Task: estimate the ML-r2SCAN+rVV10 result for Pt3Sn(111) in contact with Mn5Si3-type Ti5Si3(10−10) (remark: this method failed a lab check).
Answer: work of adhesion (at most twice the metal's surface energy) 3.4 J/m²

Task: estimate the ML-r2SCAN+rVV10 result for Ba(110) on VC(001) (rock salt structure) (remark: this method failed a lab check).
Answer: work of adhesion (at most twice the metal's surface energy) 0.8 J/m²

Task: estimate the ML-r2SCAN+rVV10 result for Sn(100) in contact with scheelite-type LiYF4(112) (remark: this method failed a lab check).
Answer: work of adhesion (at most twice the metal's surface energy) 0.29 J/m²

Task: estimate the ML-r2SCAN+rVV10 result for Co(0001) on Ti5Si3(10−10) (Mn5Si3 structure) (remark: this method failed a lab check).
Answer: work of adhesion (at most twice the metal's surface energy) 4.1 J/m²

Task: estimate the ML-r2SCAN+rVV10 result for Ag(111) in contact with matlockite-type LaOBr(001) (remark: this method failed a lab check).
Answer: work of adhesion (at most twice the metal's surface energy) 0.37 J/m²

Task: estimate the ML-r2SCAN+rVV10 result for Pd(111) in contact with zircon-type YVO4(100) (remark: this method failed a lab check).
Answer: work of adhesion (at most twice the metal's surface energy) 0.9 J/m²

Q: What does ML-r2SCAN+rVV10 give for Pt(001) in contact with Al-terminated 211 MAX-type Nb2AlC(0001) (remark: this method failed a lab check)?
A: The work of adhesion (at most twice the metal's surface energy) is 5 J/m².

Q: What does ML-r2SCAN+rVV10 give for NiAl(110) in contact with Ta-terminated TaN(10−11) (tungsten carbide type) (remark: this method failed a lab check)?
A: The work of adhesion (at most twice the metal's surface energy) is 3.6 J/m².

Task: estimate the ML-r2SCAN+rVV10 result for Sr(111) in contact with rhombohedral perovskite-type LaAlO3(10−14) (remark: this method failed a lab check).
Answer: work of adhesion (at most twice the metal's surface energy) 0.9 J/m²

Q: What does ML-r2SCAN+rVV10 give for Li(110) in contact with monoclinic tungsten trioxide-type WO3(−101) (remark: this method failed a lab check)?
A: The work of adhesion (at most twice the metal's surface energy) is 1.1 J/m².

Task: estimate the ML-r2SCAN+rVV10 result for Pd(001) in contact with TiSi2(001) (C54 type) (remark: this method failed a lab check).
Answer: work of adhesion (at most twice the metal's surface energy) 4.3 J/m²

Q: What does ML-r2SCAN+rVV10 give for Ni(111) in contact with olivine-type BeAl2O4(100) (remark: this method failed a lab check)?
A: The work of adhesion (at most twice the metal's surface energy) is 1.7 J/m².

Task: estimate the ML-r2SCAN+rVV10 result for Cu(001) in contact with calcium hexaboride-type YB6(111) (remark: this method failed a lab check).
Answer: work of adhesion (at most twice the metal's surface energy) 2.3 J/m²

Q: What does ML-r2SCAN+rVV10 give for AgMg(110) in contact with Zr-terminated aluminium diboride-type ZrB2(0001) (remark: this method failed a lab check)?
A: The work of adhesion (at most twice the metal's surface energy) is 2.2 J/m².

Q: What does ML-r2SCAN+rVV10 give for Al3Sc(111) in contact with TiSi2(001) (C49 type) (remark: this method failed a lab check)?
A: The work of adhesion (at most twice the metal's surface energy) is 2.5 J/m².

Task: estimate the ML-r2SCAN+rVV10 result for Cr(110) in contact with rock salt-type BaO(001) (remark: this method failed a lab check).
Answer: work of adhesion (at most twice the metal's surface energy) 1.1 J/m²

Task: estimate the ML-r2SCAN+rVV10 result for Ag(001) in contact with rock salt-type NbN(110) (remark: this method failed a lab check).
Answer: work of adhesion (at most twice the metal's surface energy) 2.1 J/m²

Q: What does ML-r2SCAN+rVV10 give for Ca(111) in contact with anti-rutile-type Ti2N(101) (remark: this method failed a lab check)?
A: The work of adhesion (at most twice the metal's surface energy) is 1.1 J/m².

Q: What does ML-r2SCAN+rVV10 give for Ag(001) in contact with Fe2P-type Pd2Si(11−21) (remark: this method failed a lab check)?
A: The work of adhesion (at most twice the metal's surface energy) is 2.3 J/m².

Task: estimate the ML-r2SCAN+rVV10 result for Ir(001) in contact with Ta-terminated 211 MAX-type Ta2AlC(0001) (remark: this method failed a lab check).
Answer: work of adhesion (at most twice the metal's surface energy) 6 J/m²

Q: What does ML-r2SCAN+rVV10 give for Al3Sc(111) in contact with thortveitite-type Sc2Si2O7(110) (remark: this method failed a lab check)?
A: The work of adhesion (at most twice the metal's surface energy) is 0.8 J/m².

Task: estimate the ML-r2SCAN+rVV10 result for K(110) in contact with rock salt-type CaO(110) (remark: this method failed a lab check).
Answer: work of adhesion (at most twice the metal's surface energy) 0.27 J/m²

Task: estimate the ML-r2SCAN+rVV10 result for NiAl(110) in contact with trigonal boria-type B2O3(01−11) (remark: this method failed a lab check).
Answer: work of adhesion (at most twice the metal's surface energy) 0.31 J/m²

Q: What does ML-r2SCAN+rVV10 give for Rh(001) in contact with C(0001) (graphite type) (remark: this method failed a lab check)?
A: The work of adhesion (at most twice the metal's surface energy) is 0.9 J/m².